Surrogate-model predictions for real and hypothetical materials.

Q: What does ML-RPBE give for a Ni$_7$F$_4$Hg(1-21) slab (space group P-1, triclinic)?
A: The work function φ is 4.32 eV.

Q: What does ML-r²SCAN with HSE06 band edges give for NiSb2 on Si(001), with segregated Mg (remark: this method failed a lab check)?
A: The E$_c$ − E$_F$ at the interface is 0.54 eV.

Task: estimate the ML-r2SCAN meta-GGA result for Ba$_7$Y$_4$Mg$_{42}$Al$_{17}$Pd (space group I4/mmm, tetragonal).
Answer: plasma frequency ω$_p$ 2.29 eV

Task: estimate the ML-r²SCAN, quasi-harmonic to first order result for Mo$_3$Ir$_2$N$_8$ (space group Pbcm, orthorhombic).
Answer: mean linear thermal expansion coefficient at 300 K from r2SCAN 3.7 ppm/°C